Values estimated by a neural network for known or invented materials (not simulated directly)

## silicon aluminum yttrium oxynitride glass (Al/(Si+Al+Y) = 0.28, Y/(Si+Al+Y) = 0.15, N/(N+O) = 0.37)
ML-r²SCAN results
remark: a learned potential made the glass
ΔE_form: -2.4 eV atom⁻¹

## Ge0.13As0.17S0.7 glass
ML-r2SCAN+D3 results
remark: a learned potential made the glass
ΔE_form: -0.1 eV atom⁻¹

## silicon yttrium magnesium oxynitride glass (Y/(Si+Y+Mg) = 0.17, Mg/(Si+Y+Mg) = 0.14, N/(N+O) = 0.36)
ML-r²SCAN results
remark: a learned potential made the glass
ΔE_form: -2.3 eV atom⁻¹

## amorphous Ti51Se33Al16 oxynitride with 31% N
ML-r²SCAN results
remark: a learned potential made the glass
ΔE_form: -1.9 eV atom⁻¹

## silicon strontium titanium oxynitride glass (Sr/(Si+Sr+Ti) = 0.07, Ti/(Si+Sr+Ti) = 0.06, N/(N+O) = 0.07)
ML-r²SCAN results
remark: a learned potential made the glass
ΔE_form: -2.8 eV atom⁻¹

## amorphous Sb60S32Te8
ML-r2SCAN+D3 results
remark: a learned potential made the glass
ΔE_form: -0.1 eV atom⁻¹

## amorphous Mg39Ge26La24Ti11 oxynitride with 23% N
ML-r²SCAN results
remark: a learned potential made the glass
ΔE_form: -2.5 eV atom⁻¹

## amorphous Sr38Sc33S17Ta12 oxide
ML-r²SCAN results
remark: a learned potential made the glass
ΔE_form: -3.2 eV atom⁻¹